# Properties predicted by machine learning for materials that may not exist (not simulated directly)

Calculations on TiGa<sub>6</sub>Ge [P4/mmm, no. 123] with ML-DFT-r2SCAN yield a reflectance at a wavelength of 450 nm of 73.5 %.
Calculations on Y<sub>2</sub>In<sub>16</sub>Si [R3m, no. 160] with ML-DFT-r2SCAN yield an interband contribution to ε<sub>2</sub> at 1.25 eV of 63.
Calculations on the (001) surface of GaPO4 [C2221] with ML-DFT-r2SCAN yield an occupied surface-state level above the bulk VBM of 0.64 eV.
Calculations on HfAg<sub>2</sub> [Cmcm, no. 63] with ML-r2SCAN+rVV10 yield a D<sub>calc</sub> of 12.0 g/cm³.
With ML-r2SCAN+U, we obtain for Co<sub>2</sub>CuO<sub>4</sub> [I4/mmm, no. 139] a maximum local moment m<sub>max</sub> of 2.24 Bohr magnetons.
With ML-r2SCAN+rVV10, we obtain for LaO(BrO<sub>3</sub>) [Pcca, no. 54] a phonon contribution to the Helmholtz free energy (T = 298 K) of 23 meV atom⁻¹.
With ML-DFT-r2SCAN, we obtain for Hg<sub>2</sub>MgO<sub>3</sub> [Cmc2<sub>1</sub>, no. 36] (evaluated at temperature T = 300 K) a lattice thermal conductivity of 1.13 W m⁻¹ K⁻¹.
Calculations on La<sub>2</sub>Th [R-3m, no. 166] with ML-DFT-r2SCAN yield a mean atomic volume of 36.0 Å^3/atom.
With ML-DFT-r2SCAN, we obtain for CaLa<sub>2</sub>ScGe [P4/mmm, no. 123] a ρλ along the most favorable axis of 22.3 ×10⁻¹⁶ Ω m².
Calculations on NiV<sub>2</sub>Ga<sub>2</sub> [C2/m, no. 12] with ML-DFT-r2SCAN yield an unscreened Drude plasma energy of 2.78 eV.
With ML-DFT-r2SCAN, we obtain for Hf<sub>4</sub>MgSc<sub>3</sub>Ru<sub>5</sub>Rh [P-3m1, no. 164] an interband contribution to ε<sub>2</sub> at 5 eV of 13.4.
Calculations on Ca<sub>3</sub>IrAl<sub>3</sub> [C2/m, no. 12] with ML-DFT-r2SCAN yield an electronic density of states at the Fermi level N(E<sub>F</sub>) of 0.590 per eV per atom.
Calculations on Y<sub>3</sub>Mg<sub>4</sub>ZnCdPd<sub>2</sub> [Pm, no. 6] with ML-DFT-r2SCAN yield an electronic density of states at the Fermi level N(E<sub>F</sub>) of 0.589 per eV per atom.
With ML-DFT-r2SCAN, we obtain for Ca<sub>2</sub>Ni<sub>2</sub>P [Aea2, no. 41] an interband contribution to ε<sub>2</sub> at 1.5 eV of 16.9.
With ML-DFT-r2SCAN, we obtain for Mn<sub>2</sub>SiO<sub>3</sub>I<sub>2</sub> [I4/m, no. 87] a T<sub>Debye</sub> of 215 K.
With ML-r2SCAN+U+rVV10, we obtain for CrGe<sub>2</sub>F<sub>6</sub> [C2/c, no. 15] a predicted direct gap E<sub>g</sub>^dir of 2.35 eV.
Calculations on MoFe<sub>6</sub>Sb<sub>4</sub> [I4/mmm, no. 139] with ML-DFT-r2SCAN yield a solar energy absorption of an opaque layer of 40.8 %.
With ML-DFT-r2SCAN, we obtain for a neutral vanadium vacancy in Ti<sub>2</sub>V<sub>3</sub>Ru [R-3m, no. 166] (V-rich growth conditions) an energy of formation with atoms fixed at their unrelaxed positions of 3.37 eV.
Calculations on C<sub>6</sub>H<sub>6</sub>LaNO<sub>8</sub>S [P-1, no. 2] with ML-DFT-r2SCAN yield an electron–LO-phonon coupling constant α<sub>e</sub> of 8.9.
Calculations on Ti<sub>2</sub>CdSb [P2<sub>1</sub>/m, no. 11] with ML-DFT-r2SCAN yield an abs. cross section per particle volume (small sphere in water, 700–1350 nm) of 5.17 μm²/μm³.
Calculations on La<sub>2</sub>MgIn<sub>8</sub> [P4/mmm, no. 123] with ML-DFT-r2SCAN (remark: probably metallic, and in good metals electrons carry most of the heat) yield a minimum lattice thermal conductivity κ<sub>min</sub> of 0.448 W m⁻¹ K⁻¹.
With ML-r2SCAN+rVV10, we obtain for Fr4P3 [P4/mcc] a reflectivity at the dip wavelength of 16.3 %.
With ML-DFT-r2SCAN, we obtain for Ca<sub>3</sub>GaPt [P2<sub>1</sub>/c, no. 14] an electronic density of states at the Fermi level N(E<sub>F</sub>) of 0.475 per eV per atom.
With ML-DFT-r2SCAN, we obtain for TbPdAl<sub>2</sub>Ge<sub>2</sub> [P-3m1, no. 164] an interconnect figure of merit ρλ of 21.4 ×10⁻¹⁶ Ω m².